A fitted model's guesses for possibly hypothetical materials (not first-principles results)

ML-r2SCAN+rVV10 gives Sn(100) in contact with Sn-terminated Zr2SnC(0001) (remark: this method failed a lab check) a work of separation of 1.4 J/m^2.

ML-r2SCAN+rVV10 predicts that monolayer PtTe2 on Rh(100) has a Wad (unrelaxed) of 2.2 J/m^2.